Surrogate-model predictions

elemental silicon, phosphorus on a lattice site paired with an interstitial cobalt atom (P_Si–Co_i) / ML-HSE06 / binding energy (P_Si⁺ + Co_i⁺ ⇌ (P_Si–Co_i)²⁺, isolated defects minus complex): -0.53 eV